Rough figures, taken from calculations and perturbed at random

## 4H-SiC, nearest-neighbor pair of a missing carbon atom and phosphorus replacing a silicon atom
approximate HSE06 results
binding energy of the 0 complex: 1.3 eV

## monoclinic HfO2 in P21/c, F substituting for O as a nearest neighbour of substitutional Ti on the Hf site
approximate HSE06 results
binding energy in the neutral charge state: 2.41 eV